Estimated by a model fitted to DFT

film of K2Te(110) on KHoS2(10-14) | estimated r²SCAN+rVV10 | W_sep: 0.4 J/m²
Ru(0001) coating on rutile-structured GeO2(101) | estimated r²SCAN+rVV10 (remark: this method failed a lab check: a work of adhesion's change between two substrates) | W_sep: 2.09 J/m²
Ce(001) coating on Ta-terminated tungsten carbide-structured TaN(10−11) | estimated r²SCAN+rVV10 (remark: this method has passed no lab check, and failed one on pairs that react) | W_sep: 3.16 J/m²
Pnma SrCaGe(101) on Pmn21 Cu2HgSiS4(110) | estimated r²SCAN+rVV10 | W_sep: 1.43 J/m²
P6/mmm HfB2(11-20) on P63/mmc Lu(10-10) | estimated r²SCAN+rVV10 | W_sep: 4.87 J/m²
Imm2 Cu2SnTe3(010) on R-3m RbDyO2(10-14) | estimated r²SCAN+rVV10 (remark: this method failed a lab check: work of separation) | W_sep: 0.49 J/m²
film of VIr3(110) on HfMo2(110) | estimated r²SCAN+rVV10 | W_sep: 6.41 J/m²
Fm-3m Co2FeAl(100) on F-43m GaSb(100) | estimated r²SCAN+rVV10 (remark: this method failed a lab check: work of separation) | W_sep: 2.65 J/m²
film of Pb(100) on Mo3Ge(100) | estimated r²SCAN+rVV10 | W_sep: 2.38 J/m²
Pmmn Cu3Sn(100) on Cmcm YGe(111) | estimated r²SCAN+rVV10 | W_sep: 1.8 J/m²
Pt(111) coating on OsO2(110) | estimated r²SCAN+rVV10 (remark: this method has passed no lab check, and failed one on pairs that react) | W_sep: 1.98 J/m²
P-6m2 WC(10-10) on P-3m1 CaZn2P2(10-11) | estimated r²SCAN+rVV10 (remark: this method failed a lab check: work of separation) | W_sep: 1.34 J/m²
Fm-3m Co2MnAl(100) on P-3m1 ZrTe2(0001) | estimated r²SCAN+rVV10 | W_sep: 1.43 J/m²
Fm-3m Ni(100) on Pnma Ca2Ge(001) | estimated r²SCAN+rVV10 (remark: this method failed a lab check: work of separation) | W_sep: 2.49 J/m²
Fd-3m HfW2(111) on P-4m2 InGaSb2(001) [zincblende (100)] | estimated r²SCAN+rVV10 (remark: this method failed a lab check: work of separation) | W_sep: 3.52 J/m²
film of ScPt3(100) on BaAgSb(10-10) | estimated r²SCAN+rVV10 (remark: this method failed a lab check: work of separation) | W_sep: 1.8 J/m²
film of ZrS2(0001) on LiO(0001) | estimated r²SCAN+rVV10 | W_sep: 0.59 J/m²
film of Hf(10-11) on Sr(0001) | estimated r²SCAN+rVV10 | W_sep: 1.68 J/m²
I41md NbP(001) on Cmcm ZrSi(010) | estimated r²SCAN+rVV10 | W_sep: 3.89 J/m²
film of PdTe(10-10) on PdCoO2(01-12) | estimated r²SCAN+rVV10 | W_sep: 0.96 J/m²
R-3m RbDyO2(10-11) on P42/mnm MnO2(101) | estimated r²SCAN+rVV10 | W_sep: 1.36 J/m²
Fm-3m Co2FeSi(111) on Immm Na2PtO2(001) | estimated r²SCAN+rVV10 (remark: this method failed a lab check: work of separation) | W_sep: 1.18 J/m²
Pmn21 WTe2(001) on Immm V3B4(112) | estimated r²SCAN+rVV10 | W_sep: 0.85 J/m²
film of Pd7Se2(001) on LaScO3(100) | estimated r²SCAN+rVV10 (remark: this method failed a lab check: work of separation) | W_sep: 1.25 J/m²